MnLi<sub>4</sub>Si<sub>2</sub>Se<sub>7</sub> (C2) by ML-r2SCAN and PBEsol+U → maximum piezoelectric strain constant in shear 9 pC/N
ZnInSbTe (R3m) by ML-r2SCAN+rVV10 and r2SCAN → maximum piezoelectric strain constant in shear 2.0 pC/N
Ag<sub>7</sub>NiCo<sub>7</sub>Sc<sub>14</sub>O<sub>29</sub> (Pm) by ML-r2SCAN meta-GGA → maximum piezoelectric strain constant in shear 1.7 pC/N
Ca4Se3Te (R3m) by ML-r2SCAN+rVV10 and r2SCAN → maximum piezoelectric strain constant in shear 31 pC/N
Sn<sub>2</sub>CuMg<sub>4</sub>KSe<sub>12</sub> (P1) by ML-r2SCAN+U and HSE06 → maximum piezoelectric strain constant in shear 21 pC/N
zinc nickel oxide Zn<sub>2</sub>Ni<sub>3</sub>O<sub>8</sub> (P1) by ML-r2SCAN+U and HSE06 → maximum piezoelectric strain constant in shear 10 pC/N
cadmium indium oxide CdIn<sub>2</sub>O<sub>6</sub> (Amm2) by ML-r2SCAN+U and HSE06 → maximum piezoelectric strain constant in shear 24 pC/N
Ga<sub>3</sub>Li<sub>4</sub>Si<sub>3</sub>O<sub>12</sub>Br (P-43n) by ML-r2SCAN meta-GGA → maximum piezoelectric strain constant in shear 5 pC/N
ZnAlSbS (R3m) by ML-r2SCAN+rVV10 and r2SCAN → maximum piezoelectric strain constant in shear 3.0 pC/N
scandium aluminum vanadium fluoride ScAlVF<sub>6</sub> (P312) by ML-r2SCAN+U and HSE06 → maximum piezoelectric strain constant in shear 2.1 pC/N
Fe3As7O14 (Cc) by ML-r2SCAN+U and HSE06 → maximum piezoelectric strain constant in shear 11 pC/N
Ga<sub>8</sub>SbAs<sub>7</sub> (Pmm2) by ML-r2SCAN meta-GGA → maximum piezoelectric strain constant in shear 5 pC/N
lithium samarium yttrium telluride LiSm<sub>2</sub>YTe<sub>5</sub> (Cmc2<sub>1</sub>) by ML-r2SCAN+rVV10 and r2SCAN → maximum piezoelectric strain constant in shear 13 pC/N
Ca2MoO5 (C2) by ML-r2SCAN meta-GGA → maximum piezoelectric strain constant in shear 18 pC/N
strontium yttrium aluminum sulfide Sr<sub>2</sub>YAlS<sub>5</sub> (Cmc2<sub>1</sub>) by ML-r2SCAN meta-GGA → maximum piezoelectric strain constant in shear 7 pC/N
TiVTa<sub>3</sub>O<sub>12</sub> (Cm) by ML-r2SCAN meta-GGA → maximum piezoelectric strain constant in shear 11 pC/N
calcium copper platinum oxide Ca<sub>7</sub>CuPt<sub>2</sub>O<sub>12</sub> (C2) by ML-r2SCAN and HSE06 → maximum piezoelectric strain constant in shear 3.3 pC/N
Cu<sub>6</sub>Mg<sub>9</sub>Si<sub>19</sub>Te<sub>8</sub> (Cc) by ML-r2SCAN+rVV10 and r2SCAN → maximum piezoelectric strain constant in shear 4 pC/N
Ba₂ScAlS₅ (Cc, monoclinic) by ML-r2SCAN+rVV10 and r2SCAN → maximum piezoelectric strain constant in shear 9 pC/N
InV<sub>2</sub>Al<sub>3</sub>GeO<sub>13</sub> (P1) by ML-r2SCAN meta-GGA → maximum piezoelectric strain constant in shear 8 pC/N
Sr2V3O9 (P21) by ML-PBEsol+U → maximum piezoelectric strain constant in shear 8 pC/N
RbSnGeSiP3 (P212121) by ML-r2SCAN meta-GGA → maximum piezoelectric strain constant in shear 6 pC/N
zinc aluminum rhodium oxide Zn<sub>3</sub>AlRhO<sub>6</sub> (R3m) by ML-r2SCAN meta-GGA → maximum piezoelectric strain constant in shear 2.6 pC/N
barium zinc fluoride Ba<sub>4</sub>Zn<sub>3</sub>F<sub>14</sub> (P-62m) by ML-r2SCAN meta-GGA → maximum piezoelectric strain constant in shear 12 pC/N